amorphous B59Sr24La17 oxide was studied in ML-r2SCAN meta-GGA (remark: a learned potential made the glass), where its static dielectric constant equals 10.2.

Within ML-r2SCAN meta-GGA, SiC1.326 glass (2.539 g/cc) (remark: a learned potential made the glass) is found to have a static dielectric constant of 12.1.

calcium-selenium glass (22 at.% Ca and 78 at.% Se) was studied in ML-r2SCAN meta-GGA (remark: a learned potential made the glass), where its static dielectric constant equals 12.1.

Within ML-r2SCAN meta-GGA, amorphous Sn66Sb18Nb16 oxide (remark: a learned potential made the glass) is found to have a static dielectric constant of 15.4.

Within ML-r2SCAN meta-GGA, gallium-tin-germanium-sulfur glass (35 at.% Ga, 6 at.% Sn, 35 at.% Ge and 24 at.% S) (remark: a learned potential made the glass) is found to have a static dielectric constant of 20.1.

Ti12.3Zr12Al10.9O64.9 glass was studied in ML-r2SCAN meta-GGA (remark: a learned potential made the glass), where its static dielectric constant equals 20.0.

Within ML-r2SCAN meta-GGA, Ti15.8Sn13In5.5O65.8 glass (remark: a learned potential made the glass) is found to have a static dielectric constant of 19.7.

niobium-antimony-selenium-sulfur glass (45 at.% Nb, 12 at.% Sb, 18 at.% Se and 25 at.% S) was studied in ML-r2SCAN meta-GGA (remark: a learned potential made the glass), where its static dielectric constant equals 19.9.

Within ML-r2SCAN meta-GGA, antimony-tellurium-selenium glass (42 at.% Sb, 22 at.% Te and 36 at.% Se) (remark: a learned potential made the glass) is found to have a static dielectric constant of 37.9.

Within ML-r2SCAN meta-GGA, Ta18.7Mg17.3O64 glass (remark: a learned potential made the glass) is found to have a static dielectric constant of 15.4.

Within ML-r2SCAN meta-GGA, Si28Al4.8Ge1.4O65.9 glass (remark: a learned potential made the glass) is found to have a static dielectric constant of 4.14.

Within ML-r2SCAN meta-GGA, amorphous Co48Al27La18Hf7 oxide (remark: a learned potential made the glass) is found to have a static dielectric constant of 15.2.

Within ML-r2SCAN meta-GGA, amorphous Zr49Nb27Hf24 oxide (remark: a learned potential made the glass) is found to have a static dielectric constant of 22.5.

Within ML-r2SCAN meta-GGA, amorphous S69Ta31 oxide (remark: a learned potential made the glass) is found to have a static dielectric constant of 9.7.

Within ML-r2SCAN meta-GGA, Si:H glass (54 at.% Si and 46 at.% H, 1.839 g/cc) (remark: a learned potential made the glass) is found to have a static dielectric constant of 9.1.

Within ML-r2SCAN meta-GGA, amorphous Hf42Mo37Nb12Si9 oxide (remark: a learned potential made the glass) is found to have a static dielectric constant of 13.6.

Within ML-r2SCAN meta-GGA, Al16.4Ta11.3Ti6.5O65.8 glass (remark: a learned potential made the glass) is found to have a static dielectric constant of 14.4.

TiHfLaAlO<sub>x</sub> glass (Ti:Hf:La:Al = 33:29:22:16) was studied in ML-r2SCAN meta-GGA (remark: a learned potential made the glass), where its static dielectric constant equals 20.9.

In19.5Ge15.4Sr2.6O62.5 glass was studied in ML-r2SCAN meta-GGA (remark: a learned potential made the glass), where its static dielectric constant equals 12.6.

Within ML-r2SCAN meta-GGA, Al18.9Hf13.7Zr7.7O37N22.7 glass (remark: a learned potential made the glass) is found to have a static dielectric constant of 17.6.

Within ML-r2SCAN meta-GGA, amorphous Te60Ti40 oxide (remark: a learned potential made the glass) is found to have a static dielectric constant of 24.2.

amorphous Sn54Te26La20 oxide was studied in ML-r2SCAN meta-GGA (remark: a learned potential made the glass), where its static dielectric constant equals 16.5.

Within ML-r2SCAN meta-GGA, amorphous In44Sn32Zn24 oxide (remark: a learned potential made the glass) is found to have a static dielectric constant of 15.4.

Zr18.9Si13Lu3.2O57.8N7.1 glass was studied in ML-r2SCAN meta-GGA (remark: a learned potential made the glass), where its static dielectric constant equals 14.7.

Zr22.5Zn16.3O61.2 glass was studied in ML-r2SCAN meta-GGA (remark: a learned potential made the glass), where its static dielectric constant equals 20.7.

Zr25.5Sn12.7B1.6O22.9N37.3 glass was studied in ML-r2SCAN meta-GGA (remark: a learned potential made the glass), where its static dielectric constant equals 27.2.

W18.9Zr5.7Ge2.4O73 glass was studied in ML-r2SCAN meta-GGA (remark: a learned potential made the glass), where its static dielectric constant equals 10.9.

Ga26.3Zr10.7Si4.1O38.9N20 glass was studied in ML-r2SCAN meta-GGA (remark: a learned potential made the glass), where its static dielectric constant equals 15.4.

Within ML-r2SCAN meta-GGA, In21.7Ge8.3Sn4W2.2O63.8 glass (remark: a learned potential made the glass) is found to have a static dielectric constant of 14.3.

Within ML-r2SCAN meta-GGA, Zr21.1Ti18O26.2N34.7 glass (remark: a learned potential made the glass) is found to have a static dielectric constant of 32.7.

amorphous Cu48Hf35Pb9Mg8 oxide was studied in ML-r2SCAN meta-GGA (remark: a learned potential made the glass), where its static dielectric constant equals 17.3.

Nb25.1Hf4.1O70.8 glass was studied in ML-r2SCAN meta-GGA (remark: a learned potential made the glass), where its static dielectric constant equals 22.4.